Ga₂GeTe (space group C2/c), (110)-oriented surface | ML-r2SCAN | surface energy γ: 0.56 J/m2
As₂GeO₈Sr (space group P4/mmm) | ML-r2SCAN | static relative permittivity: 11.3
Zn(0001)/WO₃(1̄01) (monoclinic tungsten trioxide type) | ML-r2SCAN+rVV10 with HSE06 band edges | electron barrier height: 0.11 eV
AlCuSe₄Sn (space group I4̄), Va_Se⁰ defect, selenium-rich environment | ML-r2SCAN+rVV10 | formation energy E_f: 2.02 eV
amorphous Si52Nb36Hf12 oxide | ML-r2SCAN (remark: a learned potential made the glass) | static dielectric constant: 8.7
Fm-3m Rb2TeCl6(111) on P-3m1 AgScSe2(10-12) | ML-r2SCAN+rVV10 (remark: this method failed a lab check) | work of separation per unit area: 0.37 J/m2
In₀.₅₆₂₅Al₀.₁₈₇₅Ga₀.₂₅As₀.₈₁₂₅P₀.₁₈₇₅/AlAs on In₀.₃₇₅Ga₀.₆₂₅As(001) | ML-HSE06 with spin–orbit coupling (remark: this method failed a lab check) | ΔE_c (AlAs relative to In₀.₅₆₂₅Al₀.₁₈₇₅Ga₀.₂₅As₀.₈₁₂₅P₀.₁₈₇₅): 0.34 eV
Y4Si3Ni8Sn3Pt2 (space group P2) | ML-r2SCAN | formation energy from the elements: -0.71 eV per atom
LaZr3N4 (space group P63/mmc) | ML-HSE06 | predicted band-gap energy: 0.00 eV
AlHfScZr (space group Pmmm), (001)-oriented surface | ML-r2SCAN | surface energy γ: 1.69 J/m2
CaO₆PbSc₂ (space group Pmc2₁) | ML-r2SCAN | formation energy from the elements: -2.89 eV per atom
amorphous Al48Zr30La22 oxynitride with 49% N | ML-r2SCAN+rVV10 (remark: a learned potential made the glass) | ΔE_f: -2.46 eV per atom